ML estimates for known or invented materials

We ran ML-r²SCAN and r²SCAN+rVV10 on RbLiCdSe2 (I-4m2) and found that its reflectance below the gap is 0.136.
When CaZn$_{3}$H$_{2}$ (Cmmm, No. 65) is calculated with ML-r2SCAN, the permittivity at 633 nm (ε1) is -1.6.